Calculated results with some random noise added

* theta-Al2O3, Mg_Al substitution next to N on the O site: approximate HSE06 -1/-2 thermodynamic level (from VBM) 3.4 eV
* HfO2, Fe in interstitial configuration, q = +3, polar orthorhombic, unpaired electrons: 1: approximate r2SCAN (remark: If the spin changes on the way, to 5 unpaired electrons, the barrier in r2SCAN could be as low as 2.20 eV; If the spin changes on the way, to 5 unpaired electrons, the barrier in HSE06 could be as low as 2.04 eV; If the spin changes on the way, to 3 unpaired electrons, the barrier in r2SCAN in the smaller cell could be as low as 2.30 eV) migration barrier (along [0 0 1]) 2.76 eV
* rock-salt TiC, Ta substituting Ti and migrating via a Ti vacancy: approximate r2SCAN (remark: The search reached its limit of time before it had tried every likely hop, so a lower path is likelier than usual; The C atoms round a vacancy of Ti can bond to each other in many ways, of which a search meets only some) migration barrier (in all three dimensions) 6.61 eV
* 2H-WSe2, nearest-neighbor pair of a vacancy on the selenium site and a V_Se vacancy: approximate HSE06 ε(0/-1) above the valence band maximum 0.93 eV
* baddeleyite (ZrO2), 1NN complex of Ca at a site normally held by Zr with the F-on-O substitution: approximate HSE06 Fermi-level-dependent binding energy at mid-gap 0.96 eV
* wurtzite AlN, germanium replacing an aluminum atom paired with titanium replacing an aluminum atom: approximate HSE06 E_C − ε(-1/-2) -0.55 eV
* silicon, Ge_Si-Si_i pair: approximate HSE06 fixed-charge binding energy for Ge_Si(0) + Si_i(+2) → Ge_Si–Si_i(+2) 0.43 eV
* wurtzite ZnO, Na_Zn-S_O pair: approximate HSE06 transition level above valence band (+3/+1) 1.02 eV
* zinc-blende ZnS, Ga on the Zn site paired with a Zn vacancy, q = -1: approximate HSE06 diffusion barrier (in all three dimensions) 2.21 eV
* wurtzite GaN [P63mc], nearest-neighbor pair of Si substituting for Ga and P at a N site: approximate HSE06 E_B (neutral) -0.14 eV
* Hf0.5Zr0.5O2 in hafnia's polar orthorhombic form, with Hf and Zr in alternate (001) planes, Y at a site normally held by Hf immediately neighbouring one Ti atom in place of a host Hf atom: approximate HSE06 (remark: the host may rearrange around Ti_Hf–Y_Hf(+1)) fixed-charge binding energy (q = +1) 0.34 eV
* monoclinic Ga2O3, N on O's site: approximate HSE06 thermodynamic +1/0 level above the valence band 0.7 eV